# Values estimated by a neural network for known or invented materials (not simulated directly)

Within ML-DFT-r2SCAN, Ti4AsTe3 in Cmmm, #65 is found to have an absorptive part of the interband relative permittivity at 0.5 eV of 44.
Within ML-r2SCAN+rVV10, MgSb2O4 in C2/m, #12 is found to have a zero-point vibrational energy of 62 meV atom⁻¹.